| Formula | Symmetry | Case | Functional | Remark | Result |
|---|---|---|---|---|---|
| Hf4C2AsS | #187 | (21-30)-oriented surface | ML-RPBE | - | DFT-RPBE adsorption energy E_ads of C 2.06 eV |
| SnGe2O6 | C2/c | (11-1) surface, from the bulk band edges | ML-HSE06 | - | VBM depth below vacuum 9.75 eV |
| amorphous Si27Al11.6O41.1N20.2 | - | - | ML-r2SCAN with HSE06's shift | a learned potential made the glass; this method failed a lab check | estimated optical band gap Eg from the Tauc plot 5.51 eV |
| largely disordered Pd3Nb on amorphous Al2O3 | - | - | ML-r²SCAN | a learned potential made the glass; this method failed a lab check | effective gate work function φm,eff 4.58 eV |